Task: estimate the ML-DFT-r2SCAN result for amorphous B46Zr30H17N7 at 1.614 g/cm³ (remark: a learned potential made the glass).
Answer: DC dielectric constant 14.1

Q: What does ML-r2SCAN+rVV10 give for Sn4As3 in Pbam, orthorhombic?
A: The ΔE_f is -0.04 eV per atom.

Task: estimate the ML-DFT-r2SCAN result for BaMg3Fe2Nb2O12 in P42nm, tetragonal.
Answer: B_0 165 GPa

Q: What does ML-DFT-r2SCAN give for Ti3Ga in Pm-3m, cubic?
A: The plasma frequency ω_p is 2.96 eV.

Q: What does ML-DD-RSH-CAM give for an aluminum atom occupying a magnesium lattice site in Li2MgSnSe3S in Cm, monoclinic (remark: further charges may be stable)?
A: The ε(0/-1) − E_v is 3.20 eV.

Task: estimate the ML-DFT-r2SCAN result for La5Pt2Bi5 in P-3m1, trigonal.
Answer: plasma frequency ω_p 1.55 eV

Q: What does ML-r2SCAN with HSE06 band edges give for Ag on Cu's site in CuGePS in R3m (remark: further charges may be stable)?
A: The ε(+1/0) − E_v is 0.13 eV.

Task: estimate the ML model of a dielectric-dependent hybrid+SOC result for the silver niobate/lanthanum gallate heterojunction (substrate: SrTiO3(001)) (remark: this method failed a lab check).
Answer: conduction band step from AgNbO3 to LaGaO3 2.60 eV

Task: estimate the ML-r2SCAN with HSE06's shift result for amorphous Ta71Nb23Si6 oxide (remark: a learned potential made the glass; this method failed a lab check).
Answer: predicted E_Tauc 4.45 eV

Q: What does ML-DFT-r2SCAN give for NaAg3Sc4S8 in P-1?
A: The electron band mass is 1.13 mₑ.

Q: What does ML-r2SCAN+rVV10 give for osmium(0001)/zirconium nitride (110) (remark: this method failed a lab check)?
A: The ideal work of separation (W_sep) is 3.99 J m-2.

Task: estimate the ML-PBE0 result for perovskite DyGaO3.
Answer: high-frequency relative permittivity 3.98

Task: estimate the ML-r2SCAN+rVV10 result for Bi(0001) on Ta-ended Ta2N(10−11) (ε-Fe2N structure) (remark: this method failed a lab check).
Answer: ideal work of separation (W_sep) 2.45 J m-2

Task: estimate the ML-HSE06+SOC result for the In0.25Ga0.75As/In0.625Al0.1875Ga0.1875As heterojunction (substrate: In0.25Ga0.75As(001)) (remark: this method failed a lab check).
Answer: conduction band step from In0.25Ga0.75As to In0.625Al0.1875Ga0.1875As 0.01 eV

Task: estimate the ML-DFT-r2SCAN result for Ti9Mn6Sn5O35 in P21, monoclinic.
Answer: predicted E_g 0.64 eV

Q: What does ML-r2SCAN with HSE06's shift give for amorphous Si55Ti25Mg20 oxide (remark: a learned potential made the glass; this method failed a lab check)?
A: The predicted E_Tauc is 4.57 eV.